Output of a DFT surrogate for real and hypothetical materials (not first-principles results)

Calculations on glassy zirconium-carbon-oxygen (17 at.% Zr, 69 at.% C and 14 at.% O, 2.637 g/cc) with ML-r2SCAN+rVV10 (remark: a learned potential made the glass) yield an energy of formation of -0.41 eV per atom. Calculations on glassy silver-selenium-sulfur (28 at.% Ag, 43 at.% Se and 29 at.% S) with ML-r2SCAN+rVV10 (remark: a learned potential made the glass) yield an energy of formation of 0.06 eV per atom. Calculations on melt-quenched amorphous gallium-magnesium-arsenic (67 at.% Ga, 14 at.% Mg and 19 at.% As) with ML-r2SCAN+rVV10 (remark: a learned potential made the glass) yield an energy of formation of -0.05 eV per atom. With ML-r2SCAN+rVV10, we obtain for amorphous Si47Ba30B14Al9 oxynitride with 13% N (remark: a learned potential made the glass) an energy of formation of -2.82 eV per atom.